Machine-learning estimates, not calculations

Formula	Symmetry	Case	Method	Remark	Result
3C-silicon carbide	-	diffusion of Si-site Ca via Si vacancies, doubly positive	surrogate HSE06	-	migration barrier 5.85 eV
wurtzite gallium(III) nitride	-	Co–O defect pair (Co_i–O_N)	ML-HSE06	-	binding energy (positive if they attract) (O_N(+1) + Co_i(+2) → O_N–Co_i(+3)) -1.26 eV
theta-aluminum oxide	#12	H–Ti defect pair (H_i–Ti_Al)	ML-HSE06	shallow levels aren't counted	transition level above valence band (+1/0) 3.24 eV
monoclinic hafnia	#14	P–Nb defect pair (P_O–Nb_Hf)	estimated HSE06	-	binding energy (positive if they attract) (Nb_Hf(+1) + P_O(+3) → Nb_Hf–P_O(+4)) -0.15 eV